Output of a DFT surrogate for real and hypothetical materials (not first-principles results):

We ran ML-r2SCAN + SOC on CaAg2MgBr6 in R-3 and found that its conduction-electron spin splitting is 0.0 meV. When C9H13NO3 in P-1 is calculated with ML-r2SCAN + SOC, the conduction-electron spin splitting is 0.0 meV. We ran ML-r2SCAN + SOC on CsInGeOS2 in C2/m and found that its conduction-electron spin splitting is 0.0 meV. When CuMoNBr in R-3m, no. 166 is calculated with ML-r2SCAN + SOC, the conduction-electron spin splitting is 0.0 meV.